Estimates, from a fitted model

Columns: ML-estimated forbidden gap [eV]; ML-estimated temperature of fusion [K]; ML-estimated Young's modulus E [GPa]; ML-estimated bulk modulus [GPa]
ZnRu0.75Bi1.25O6: 1.0 1205 145 154
Dy3Al0.5Si0.07Ge0.93S7: 2.5 1519 86 72
Li2Cu3O(SeO4)3 [No. 15]: 2.9 973 73 50
Tl0.06K2.94Al3Ge7Se20: 2.4 929 34.3 24.2
La2OsO5: 0.47 2065 150 141
GeS0.58O0.42: 1.9 865 49.0 31.5
Cu6YS5Cl: 1.7 1254 74 73
Na2SrGeTe4: 1.4 1060 25.3 22.3
K2Cr3CuSe6: 0.9 1250 67 51
CuSbSeBr2: 1.5 664 33.8 28.3
Sr5CN5: 1.8 1317 57 58
CdBr1.9I0.1: 4.4 819 25.7 21.0
K3ZnBr5 [No. 140]: 5.5 773 18.6 13.6
CuIn0.87Zn0.13Se2: 1.1 1185 60 57
As2Se2.97S0.03: 1.9 638 33.1 18.2
Ba0.5Eu0.5O: 1.7 2082 112 86
SrGeN2: 3.4 1807 129 115
Mo3C2Se6O22: 3.2 715 48.6 30.6
BiSeCl: 1.5 804 32.3 30.0
LiNiPS4: 1.8 1065 53 33.6
Sr2Co2Se2O3: 1.1 1531 96 69
Sr2Co2SF7: 3.4 1238 76 68
K1.88Cs0.12S [No. 225]: 2.3 1167 25.5 21.4
Ba0.2Ca0.8O3: 3.8 1102 81 69